Zr10Co2Ni3Bi3P2 [P2_1/m, #11] / ML-DFT-r2SCAN / electrical resistivity times electron MFP 34.2 ×10⁻¹⁶ Ω m²
Ni2Mn2Ga7 [C2/m] / ML-DFT-r2SCAN / absolute value of the spin polarization at EF 0.5 %
YNiPt [P6_3/mmc, #194] / ML-DFT-r2SCAN / interband imaginary permittivity ε″ at 5 eV 6.81
KIO2F2 [Cmcm, #63] / ML-r2SCAN shifted to the HSE06 gap / n (E ∥ c, λ = 589 nm) 1.74
BaSO4 [P21/c] / ML-DFT-HSE06 / estimated min. direct gap 7.99 eV
In2Cu4Sn12Pd9 [Fmmm, #69] / ML-r2SCAN+rVV10 / product of resistivity and electron mean free path along the least favourable axis 21.1 ×10⁻¹⁶ Ω m²
CuSn2TiSb4 [I-42m] / ML-DFT-r2SCAN / R(650 nm) 46.9 %
Ca6NdGa9Au2 [Fd-3m, #227] / ML-DFT-r2SCAN / elastic modulus 94 GPa